# A fitted model's guesses (not calculations)

trigonal Sr₆Ce₂V₆Ni₅C₁₂ (P-3m1), V–Sr antisite pair, charge: 0 / ML-r2SCAN meta-GGA / energy cost of swapping two nearby atoms: 4.08 eV
tetragonal SrOs₂Cr₂ (I4/mmm), Cr–Os antisite pair, charge: 0 / ML-r2SCAN meta-GGA / energy cost of swapping two nearby atoms: 1.07 eV
trigonal Nb₃WCr₈ (P3m1), Cr–W antisite pair, charge: 0 / ML-r2SCAN meta-GGA / energy cost of swapping two nearby atoms: -0.14 eV
Sr9Ca8Br2O16 (Pmc21), Ca and Sr on each other's sites, charge: 0 / ML-r2SCAN meta-GGA / energy cost of swapping two nearby atoms: -0.24 eV
orthorhombic Hf₂ZrPb (Cmcm), Zr–Pb antisite pair, charge: 0 / ML-r2SCAN meta-GGA / energy cost of swapping two nearby atoms: 1.68 eV
orthorhombic Zr₂AuC (Cmcm), C–Au antisite pair, charge: 0 / ML-r2SCAN meta-GGA / energy cost of swapping two nearby atoms: 3.10 eV
monoclinic LaTa₂Si₂BO₉ (P2₁/c), Si–Ta antisite pair, charge: 0 / ML-r²SCAN+U / energy cost of swapping two nearby atoms: 4.05 eV
cubic Zr₃AlC (Pm-3m), Al–Zr antisite pair, charge: 0 / ML-r2SCAN meta-GGA / energy cost of swapping two nearby atoms: 2.74 eV
cubic Ti₃Ta (Fm-3m), Ti–Ta antisite pair, charge: 0 / ML-r2SCAN meta-GGA / energy cost of swapping two nearby atoms: -0.10 eV
IrSi2 (P4/mbm), Ir and Si on each other's sites, charge: 0 / ML-r2SCAN meta-GGA / energy cost of swapping two nearby atoms: 2.30 eV
orthorhombic Ca₃RhPd (Fmmm), Rh–Ca antisite pair, charge: 0 / ML-r2SCAN meta-GGA / energy cost of swapping two nearby atoms: 2.79 eV
Y2GaCoO6 (C2), Ga and Y on each other's sites, charge: 0 / ML-r2SCAN meta-GGA / energy cost of swapping two nearby atoms: 2.22 eV
cubic AlGe₇ (P-43m), Ge–Al antisite pair, charge: 0 / ML-r2SCAN meta-GGA / energy cost of swapping two nearby atoms: 0.19 eV
tetragonal Pd₅Cu₂Au (I4/mmm), Au–Pd antisite pair, charge: 0 / ML-r2SCAN meta-GGA / energy cost of swapping two nearby atoms: -0.02 eV
Sr2Mg12Fe7 (P-6), Mg and Fe on each other's sites, charge: 0 / ML-r2SCAN meta-GGA / energy cost of swapping two nearby atoms: 0.22 eV
orthorhombic Pr₄GaGe₃ (Pmm2), Ge–Pr antisite pair, charge: 0 / ML-r2SCAN meta-GGA / energy cost of swapping two nearby atoms: 4.64 eV
tetragonal LaNiP₃ (I4mm), Ni–P antisite pair, charge: 0 / ML-r2SCAN meta-GGA / energy cost of swapping two nearby atoms: 1.82 eV
monoclinic Cu₂MgIn₂S₅ (Cm), Cu–Mg antisite pair, charge: 0 / ML-r2SCAN meta-GGA / energy cost of swapping two nearby atoms: -0.01 eV
tetragonal Hf₉Tc₂PdRu₆ (P4/mmm), Ru–Pd antisite pair, charge: 0 / ML-r2SCAN meta-GGA / energy cost of swapping two nearby atoms: -0.03 eV
hexagonal NdGaO₂ (P6₃/mmc), Nd–Ga antisite pair, charge: 0 / ML-r2SCAN meta-GGA / energy cost of swapping two nearby atoms: 2.97 eV
orthorhombic Zr₂Mg₃Gd₂ (Cmmm), Mg–Zr antisite pair, charge: 0 / ML-r2SCAN meta-GGA / energy cost of swapping two nearby atoms: 0.51 eV
orthorhombic bismuth oxide (Pbcn), O–Bi antisite pair, charge: 0 / ML-r2SCAN meta-GGA / energy cost of swapping two nearby atoms: 5.35 eV
tetragonal Ba₃Ti₂O₇ (I4mm), Ba–Ti antisite pair, charge: 0 / ML-r2SCAN meta-GGA / energy cost of swapping two nearby atoms: 5.61 eV
DyGaAl (P63/mmc), Ga and Al on each other's sites, charge: 0 / ML-r2SCAN meta-GGA / energy cost of swapping two nearby atoms: 0.23 eV